Properties predicted by machine learning for real and hypothetical materials:

When a neutral N monovacancy in Li3SrMnN3 [R-3] (N-rich) is calculated with ML-r2SCAN meta-GGA, the defect formation energy is 2.7 eV.
When a neutral La monovacancy in La3AlRu [Pm-3m] (La-rich) is calculated with ML-r2SCAN+rVV10, the defect formation energy is 1.7 eV.
When a neutral Ca monovacancy in Ca3As8Te3 [Pmn21] (Ca-rich) is calculated with ML-r2SCAN+rVV10, the defect formation energy is 5.2 eV.
We ran ML-r2SCAN meta-GGA on a neutral Rh monovacancy in TiFeRh6 [P4/mmm] (Rh-rich) and found that its defect formation energy is 2.2 eV.
When a neutral Se monovacancy in Hg3Lu2Se6 [C2] (Se-rich) is calculated with ML-r2SCAN meta-GGA, the defect formation energy is 1.4 eV.
We ran ML-r2SCAN meta-GGA on a neutral Gd monovacancy in Ba4GdSbO8 [Cmmm] (Gd-rich) and found that its defect formation energy is 12.6 eV.
We ran ML-r2SCAN+rVV10 on a neutral Cs vacancy in Cs2SiOS2 [Cmc21] (Cs-rich) and found that its defect formation energy is 4.1 eV.
When a neutral O monovacancy in Sr2YAlCr2O7 [Ima2] (O-rich) is calculated with ML-r2SCAN+U, the defect formation energy is 5.7 eV.
When a neutral Te monovacancy in LiLaTl2Ga4Te11 [Pm] (Te-rich) is calculated with ML-r2SCAN meta-GGA, the defect formation energy is 1.1 eV.
When a neutral O monovacancy in Ag2MoO4 [P-1] (O-rich) is calculated with ML-r2SCAN meta-GGA, the defect formation energy is 3.2 eV.
We ran ML-r2SCAN meta-GGA on a neutral Bi monovacancy in CaPtBi [F-43m] (Bi-rich) and found that its defect formation energy is 2.4 eV.
We ran ML-r2SCAN meta-GGA on a neutral O vacancy in Sr5ZrMn2As2O8 [Cc] (O-rich) and found that its defect formation energy is 4.9 eV.
We ran ML-r2SCAN+rVV10 on a neutral Se vacancy in K3Sc2CrSe6 [C2/m] (Se-rich) and found that its defect formation energy is 3.6 eV.
When a neutral Na monovacancy in NaSc2I7 [Cmmm] (Na-rich) is calculated with ML-r2SCAN meta-GGA, the defect formation energy is 3.3 eV.
We ran ML-r2SCAN meta-GGA on a neutral O monovacancy in BSnO2 [R-3m] (O-rich) and found that its defect formation energy is 5.5 eV.
When a neutral Ba monovacancy in BaLu2O4 [C2/m] (Ba-rich) is calculated with ML-r2SCAN+rVV10, the defect formation energy is 8.1 eV.
We ran ML-r2SCAN+U on a neutral O vacancy in NiMnO3 [R-3] (O-rich) and found that its defect formation energy is 3.7 eV.
We ran ML-r2SCAN+rVV10 on a neutral Sb vacancy in Ca8Sb5Te [I-4] (Sb-rich) and found that its defect formation energy is 2.1 eV.
We ran ML-r2SCAN+rVV10 on a neutral O monovacancy in Na2O2 [P63/mmc] (O-rich) and found that its defect formation energy is 1.1 eV.
We ran ML-r2SCAN meta-GGA on a neutral N monovacancy in Sc2NbN3 [Pnma] (N-rich) and found that its defect formation energy is 3.3 eV.
When a neutral Ga monovacancy in Ca2Pd3Ga9 [C2/c] (Ga-rich) is calculated with ML-r2SCAN meta-GGA, the defect formation energy is 1.1 eV.
When a neutral O monovacancy in Sr4GeO2 [I-42d] (O-rich) is calculated with ML-r2SCAN meta-GGA, the defect formation energy is 6.6 eV.
We ran ML-r2SCAN+D4 on a neutral Se vacancy in GaGeSe [R-3m] (Se-rich) and found that its defect formation energy is 3.3 eV.
When a neutral Au monovacancy in Ca6Au5Zn [Cmmm] (Au-rich) is calculated with ML-r2SCAN meta-GGA, the defect formation energy is 1.4 eV.